1. glassy Al₀.₅₈Ge₀.₄₂O₁.₇₁: ML-r²SCAN (remark: a learned potential made the glass) static dielectric constant 9
2. glassy hafnium scandium oxynitride (Sc/(Hf+Sc) = 0.05, N/(N+O) = 0.07): ML-r²SCAN (remark: a learned potential made the glass) static dielectric constant 20
3. glassy Ta₀.₇₄Ti₀.₂₆O₂.₃₇: ML-r²SCAN (remark: a learned potential made the glass) static dielectric constant 21
4. glassy Si₀.₄₄Y₀.₃₆Ca₀.₁₆B₀.₀₄O₁.₆₄: ML-r²SCAN (remark: a learned potential made the glass) static dielectric constant 10